Compound; Space group; Method; Result
Cu2NiTi; P4/mmm; ML-r2SCAN; C33 223 GPa
MgCaSnO4; P1; ML-r2SCAN; estimated Eg^SOC 3.56 eV
AlAu3Mn; Cmcm; ML-r2SCAN; bulk modulus of elasticity 133 GPa
Cl2H10N2P3Pt; Pbcm; ML-r2SCAN+rVV10; n-type DOS effective mass 2.38 m_0